According to ML-r2SCAN meta-GGA, Si₃₃La₄.₉O₃₉.₈N₂₂.₄ glass (remark: a learned potential made the glass) has a formation energy of -2.27 eV/atom.
According to ML-r²SCAN+D3, silicon-sulfur glass (55 at.% Si and 45 at.% S) (remark: a learned potential made the glass) has a formation energy of -0.39 eV/atom.
According to ML-r²SCAN+D3, germanium-antimony-selenium-sulfur glass (27 at.% Ge, 10 at.% Sb, 27 at.% Se and 36 at.% S) (remark: a learned potential made the glass) has a formation energy of -0.23 eV/atom.
According to ML-r2SCAN meta-GGA, amorphous Ta54Y46 oxynitride with 22% N (remark: a learned potential made the glass) has a formation energy of -2.77 eV/atom.
According to ML-r2SCAN meta-GGA, Al₃₁.₉Ta₈O₄₄.₅N₁₅.₆ glass (remark: a learned potential made the glass) has a formation energy of -2.52 eV/atom.
According to ML-r2SCAN meta-GGA, Mg₂₅.₄Si₁₆.₂Y₂.₂O₄₆.₇N₉.₆ glass (remark: a learned potential made the glass) has a formation energy of -2.63 eV/atom.
According to ML-r2SCAN meta-GGA, La₄₄O₃₅.₈N₂₀.₁ glass (remark: a learned potential made the glass) has a formation energy of -2.27 eV/atom.
According to ML-r²SCAN+D3, amorphous Sb38Ge21Si12Se29 (remark: a learned potential made the glass) has a formation energy of -0.03 eV/atom.
According to ML-r2SCAN meta-GGA, Si-Al-Mg-O glass (cation ratio Si:Al:Mg = 43:33:24) (remark: a learned potential made the glass) has a formation energy of -2.98 eV/atom.
According to ML-r2SCAN meta-GGA, Ge-Al-O glass (cation ratio Ge:Al = 74:26) (remark: a learned potential made the glass) has a formation energy of -2.34 eV/atom.
At the ML-r²SCAN+D3 level, amorphous Se18S82 (remark: a learned potential made the glass) shows a formation energy of 0.03 eV/atom.
According to ML-r2SCAN meta-GGA, Al-La-Si-O glass (cation ratio Al:La:Si = 48:31:21) (remark: a learned potential made the glass) has a formation energy of -3.31 eV/atom.
At the ML-r2SCAN meta-GGA level, Sr₂₃Si₁₆.₃La₅.₉O₃₅.₆N₁₉.₂ glass (remark: a learned potential made the glass) shows a formation energy of -2.44 eV/atom.
At the ML-r2SCAN meta-GGA level, Si₂₁.₆Sc₇.₂Ta₇.₂O₄₈N₁₆ glass (remark: a learned potential made the glass) shows a formation energy of -2.53 eV/atom.
At the ML-r2SCAN meta-GGA level, amorphous Si84Dy16 oxide (remark: a learned potential made the glass) shows a formation energy of -2.98 eV/atom.
At the ML-r²SCAN+D3 level, gallium-arsenic-tellurium glass (6 at.% Ga, 43 at.% As and 51 at.% Te) (remark: a learned potential made the glass) shows a formation energy of 0.06 eV/atom.
At the ML-r2SCAN meta-GGA level, Si₂₆.₆Al₇.₈La₄.₇O₃₉N₂₁.₉ glass (remark: a learned potential made the glass) shows a formation energy of -2.32 eV/atom.
According to ML-r2SCAN meta-GGA, Si₂₅.₁Mg₁₄.₁O₅₃.₅N₇.₃ glass (remark: a learned potential made the glass) has a formation energy of -2.67 eV/atom.
According to ML-r²SCAN+D3, silicon-arsenic-antimony-tellurium glass (7 at.% Si, 17 at.% As, 14 at.% Sb and 62 at.% Te) (remark: a learned potential made the glass) has a formation energy of 0.05 eV/atom.
At the ML-r2SCAN meta-GGA level, Al-Ge-O glass (cation ratio Al:Ge = 60:40) (remark: a learned potential made the glass) shows a formation energy of -2.68 eV/atom.
According to ML-r2SCAN meta-GGA, Mg-doped SiO₂ glass (17 cation % Mg) (remark: a learned potential made the glass) has a formation energy of -2.91 eV/atom.
At the ML-r²SCAN+D3 level, arsenic-antimony-phosphorus-selenium-sulfur glass (22 at.% As, 13 at.% Sb, 21 at.% P, 11 at.% Se and 33 at.% S) (remark: a learned potential made the glass) shows a formation energy of -0.09 eV/atom.
According to ML-r2SCAN meta-GGA, Si₂₂.₉Sr₁₄.₈Al₄.₇O₃₇.₄N₂₀.₂ glass (remark: a learned potential made the glass) has a formation energy of -2.43 eV/atom.
According to ML-r²SCAN+D3, silicon-arsenic-antimony-tellurium-sulfur glass (9 at.% Si, 8 at.% As, 9 at.% Sb, 60 at.% Te and 14 at.% S) (remark: a learned potential made the glass) has a formation energy of -0.04 eV/atom.
According to ML-r²SCAN+D3, amorphous As14Ga11Ge10Se29S36 (remark: a learned potential made the glass) has a formation energy of -0.25 eV/atom.
According to ML-r2SCAN meta-GGA, amorphous Al40Ta32Sc28 oxide (remark: a learned potential made the glass) has a formation energy of -3.19 eV/atom.
At the ML-r2SCAN meta-GGA level, Si-La-Mg-O glass (cation ratio Si:La:Mg = 55:38:7) (remark: a learned potential made the glass) shows a formation energy of -3.27 eV/atom.
At the ML-r²SCAN+D3 level, gallium-selenium-sulfur glass (14 at.% Ga, 78 at.% Se and 8 at.% S) (remark: a learned potential made the glass) shows a formation energy of -0.12 eV/atom.
According to ML-r2SCAN meta-GGA, Ge₁₇.₈Al₁₅.₉La₄.₂O₅₅.₃N₆.₈ glass (remark: a learned potential made the glass) has a formation energy of -2.51 eV/atom.
At the ML-r2SCAN meta-GGA level, Si-Sc-Al-O glass (cation ratio Si:Sc:Al = 59:27:14) (remark: a learned potential made the glass) shows a formation energy of -3.12 eV/atom.
According to ML-r2SCAN meta-GGA, Si-Ta-Al-Mg-O glass (cation ratio Si:Ta:Al:Mg = 40:37:17:6) (remark: a learned potential made the glass) has a formation energy of -2.96 eV/atom.
According to ML-r2SCAN meta-GGA, Al-Ta-La-Si-O glass (cation ratio Al:Ta:La:Si = 69:14:11:6) (remark: a learned potential made the glass) has a formation energy of -3.17 eV/atom.